Surrogate-model predictions

With surrogate HSE06, we obtain for an extra, interstitial fluorine atom beside a Ca_Mo substitution in bulk 2H-MoS2 a binding energy when E_F lies at the conduction band's bottom of -0.27 eV.

With estimated HSE06, we obtain for the Ta_Hf substitutional defect as a nearest neighbour of substitutional Sc on the Hf site in monoclinic HfO2 in P21/c a binding energy (Fermi level at the host's own trapped hole's level) of -0.09 eV.

With estimated HSE06, we obtain for an Al_Hf substitution paired with a Mn interstitial in HfZrO4 in Pc (an ordered alloy) a reaction energy gain for Al_Hf(-1) + Mn_i(0) → Al_Hf–Mn_i(-1) of 0.66 eV.

Calculations on a complex of Al replacing a Ge atom and S at a Si site in SiGe, ordered as zinc blende (the real alloy is random) with ML-HSE06 yield a binding energy of the complex formed via Al_Ge(-1) + S_Si(0) → Al_Ge–S_Si(-1) of 0.68 eV.

Calculations on Li on Ga's site next to Te on O's site in InGaZnO4 in P2/m (an ordered alloy) with ML-estimated HSE06 yield a binding energy (positive if they attract) (Fermi level at mid-gap) of 2.37 eV.

With ML-HSE06, we obtain for a N atom occupying an O site next to a Ni interstitial in monoclinic ZrO2 in P21/c a defect-pair binding energy for N_O(+4) + Ni_i(+3) → N_O–Ni_i(+7) of -1.38 eV.

With ML-HSE06, we obtain for a complex of P occupying one Si site and an empty Si lattice site at nearest-neighbour separation in 4H-SiC in P63mc a binding energy of the pair in charge state +1 of 0.03 eV.

With estimated HSE06, we obtain for Fe on Ga's site next to Ta on Ga's site in zinc-blende GaAs a binding energy in the neutral charge state of 0.89 eV.

With ML-predicted HSE06, we obtain for the F_N-Ga_i pair in wurtzite GaN a charge-conserving binding energy for F_N(0) + Ga_i(+1) → F_N–Ga_i(+1) of 1.75 eV.

Calculations on a complex of a Be atom at an interstitial site and a F_i interstitial in β-Ga2O3 with ML-HSE06 yield a binding energy of the neutral pair of 3.99 eV.

Calculations on the Sr_Si substitutional defect with one B atom in place of a host Si atom as its nearest neighbour in α-quartz SiO2 in P3221 with ML-predicted HSE06 yield a binding energy for B_Si(0) + Sr_Si(+2) → B_Si–Sr_Si(+2) of 1.88 eV.

Calculations on the Al_C-Ga_C pair in cubic diamond (C) with surrogate HSE06 yield a complex binding energy with E_F at the valence band's top of 3.51 eV.

With ML-predicted HSE06, we obtain for the Cl_O-Fe_i pair in rutile SnO2 in P42/mnm a binding energy (positive if they attract) (Cl_O(+1) + Fe_i(+1) → Cl_O–Fe_i(+2)) of -0.41 eV.

Calculations on one Mo atom in place of a host Ge atom and the S_Ge substitutional defect side by side in germanium with surrogate HSE06 yield a binding energy for Mo_Ge(0) + S_Ge(0) → Mo_Ge–S_Ge(0) of 1.3 eV.

With estimated HSE06, we obtain for a Ge_Al substitution next to a N interstitial in θ-Al2O3 a binding energy (positive if they attract) (between neutral defects) of 3.41 eV.

With surrogate HSE06, we obtain for the In_Al-N_i pair in wurtzite AlN in P63mc a binding energy of the neutral pair of -0.12 eV.

With surrogate HSE06, we obtain for a complex of Na in place of one Si atom and Ti replacing a Si atom in beta-Si3N4 a binding energy for E_F pinned at mid-gap of 0.42 eV.

Calculations on Ga on Mg's site next to P on Mg's site in rock-salt MgO with estimated HSE06 yield an association energy for Ga_Mg(+1) + P_Mg(+3) → Ga_Mg–P_Mg(+4) of -0.73 eV.

With ML-estimated HSE06, we obtain for a vacancy on the In sublattice directly beside Te at a site normally held by O in bixbyite In2O3 in Ia-3 a reaction energy gain for Te_O(0) + v_In(0) → Te_O–v_In(0) of 4.06 eV.

Calculations on Hf in place of one Ga atom next to a Ta_Ga substitution in CuAu-I ordered InGaAs2 in P-4m2 (an ordered alloy) with surrogate HSE06 yield a binding energy of the neutral pair of 0.13 eV.

With ML-HSE06, we obtain for a Cl atom occupying a S site paired with a Cr atom at an interstitial site in tungstenite (WS2) in P63/mmc a binding energy in the neutral charge state of 0.48 eV.

With ML-estimated HSE, we obtain for a complex of Na at the Sn position and a vanadium interstitial in α-stannous oxide an Eb for EF at the CBM (energy released on pairing) of 0.88 eV.

Calculations on the Cl_O-K_i pair in antiferrodistortive SrTiO3 with ML-estimated HSE06 yield a binding energy of the neutral pair of -0.15 eV.

Calculations on Sb substituting for Sc as a nearest neighbour of N on the O sublattice in cubic Sc2O3 with estimated HSE06 yield an energy lowering upon pairing, N_O(-1) + Sb_Sc(0) → N_O–Sb_Sc(-1) of 0.56 eV.